W2AlC (space group P-6m2), (10-10) surface; an ML model of the study of adsorption in HSE06+D4 (starting from r²SCAN's structures); ΔE_O* (HSE06+D4) -1.73 eV
Cd27PoS26 (space group F-43m); ML-r2SCAN; ion-clamped dielectric constant (r²SCAN) 5.83
ScCo/AlAs(001) interface; ML-r²SCAN with HSE06 band edges (remark: this method failed a lab check); Φ_Bn 0.58 eV
C2NiTi4 (001) surface (space group I4/mmm); ML-r2SCAN; surface energy σ 2.04 J/m^2
amorphous B–Ca–Al–Na–O (20 at.% B, 12.4 at.% Ca, 7.1 at.% Al, 4.9 at.% Na and 55.6 at.% O); ML-r2SCAN (remark: a learned potential made the glass); static dielectric constant 7.6
BeFe6Ga (space group I41/amd); ML-PBEsol; ΔE_f -0.03 eV/atom
Co3Mn (space group P63/mmc), neutral Co vacancy, under cobalt-rich conditions; ML-r2SCAN; formation energy E_f 1.46 eV
BKO8S2 (space group P4/ncc); ML-r2SCAN; static dielectric constant κ 4.96
amorphous Ge12Si12Ga5Se41Te30; ML-r²SCAN+D3 (remark: a learned potential made the glass); ΔE_form -0.18 eV/atom
amorphous Al1O0.91N0.39 on 3C-SiC; ML-r²SCAN with hybrid band edges (remark: a learned potential made the glass; this method failed a lab check); CBO (barrier for electrons) 2.14 eV
C2GaNb4 (130) surface (space group Cmcm); ML-RPBE; CH3 adsorption energy using the revised PBE functional of Hammer, Hansen and Nørskov -0.15 eV
tetragonal BaZrN2(001) grown on rhombohedral Sb2TeSe2(0001); ML-r²SCAN+rVV10 (remark: this method failed a lab check); interfacial work of separation 0.47 J/m^2
C24H24N10O2V (space group P-1); ML-r²SCAN+rVV10; average electron effective mass 13.5 m_e
largely disordered Al3Zn on amorphous ZrO2 with 2 O/nm² between them; ML-r2SCAN (remark: a learned potential made the glass; this method failed a lab check); WF_eff 3.58 eV
trivanadium heptoxide (V3O7) (space group Pmma); ML-HSE06; estimated E_gap 1.32 eV
Bi4Rh2Zn (space group R-3m); ML-r²SCAN+rVV10; plasma energy ħω_p 4.75 eV